Estimates, from a fitted model

Each compound, then its ML-estimated band gap [electronvolts]
Li0.8Zn0.5Ge1.5Ga0.2N3 | 3.44
Be3 P2 | 1.56
B2 Ba3 O12 Si3 | 6.78
Na6Cd0.85Zn0.15Se4 | 2.63
Cd2 Ga3 Na15 S14 | 3.22
Br6 I6 K4 Mn1 Nd2 | 3.01
Ca1 K2 O7 Ta2 | 3.97
Cd1 Eu1 S4 Sn1 | 2.22
Ga1 Li1 Se6 Sn2 | 2.13
V2Te1.9W0.1O9 | 2.18
NdSeIO3 | 3.69
Eu1 K1 Sb1 Se3 | 1.31
Ga3 In1 Se6 | 2.27
As1 Lu1 Se3 (space group Cmcm, no. 63) | 1.19
As2 Br3 Hg4 | 1.63
In0.9Ga0.1As | 0.48
BaAg0.8Cu1.2SnSe4 | 1.60
H2C0.97Ge0.03N2 (space group P2_1/c, no. 14) | 4.84
KY0.08Lu0.92S2 (space group R-3m, no. 166) | 4.00
ZnAl2S1.59Se2.41 | 3.61
Te0.9PbO0.1 | 0.35
LiBr0.94Cl0.06 (space group Pm-3m) | 7.35
Gd1 K1 O2 | 5.28
Ca1 O3 Zn2 | 3.91